Task: estimate the ML-DFT (r2SCAN) result for a film of largely disordered HfPb on zirconia (remark: a learned potential made the glass).
Answer: W_sep (unrelaxed) 2.5 J m-2

Q: What does ML-DFT (r2SCAN) give for Mo3Ge on BP(001)?
A: The interface energy per unit area is 1.7 J m-2.

Task: estimate the ML-DFT (r2SCAN) result for Ba16Ge3MoO48Ti12 (#8).
Answer: estimated E_gap 0.6 eV

Q: What does ML-DFT (r2SCAN) give for Sc solute in Cu at 700 K?
A: The Gibbs free energy of grain boundary segregation is -0.8 eV.